Machine-learning estimates, not calculations

P63/mcm Ta5N6(0001) on Cmc21 Ge2ON2(010) / estimated r²SCAN+rVV10 (remark: this method failed a lab check: work of separation) / interfacial work of separation 3.29 J/m²
cubic BaNbO3(110)/monoclinic Ni3Sn4(001) / estimated r²SCAN+rVV10 / interfacial work of separation 1.13 J/m²